Crystal; Space group; Functional; Remark; Result
orthorhombic Cs2Se2S; Cmc2_1; ML-r2SCAN+rVV10; -; electron effective mass 0.6 m_e
Sn(100) on top of CaCO3(10−14); -; ML-r2SCAN+rVV10; this method failed a lab check; interfacial work of separation 0.4 J m-2
tetragonal Nb36V11Si15W; I422; ML-r²SCAN; -; bulk elastic modulus 200 GPa
orthorhombic Zr2Ga3; Fdd2; ML-r2SCAN, from the Fermi surface; -; average unscreened plasma frequency 3.3 eV